Task: estimate the ML-r²SCAN result for Al₂InMg (Cm).
Answer: Im ε_inter at ħω = 2 eV 23

Task: estimate the ML-r2SCAN+rVV10 result for ScSe₃Zr (P-6c2).
Answer: vl 4.4 km s⁻¹

Q: What does ML-r2SCAN+U give for the (101) surface of C14H16N2OS (P21)?
A: The occupied surface-state energy referenced to the valence band top is 0.24 eV.

Q: What does ML-r²SCAN give for Co₅Fe₂Ge₄Na₅ (R-3m)?
A: The R(450 nm) is 44 %.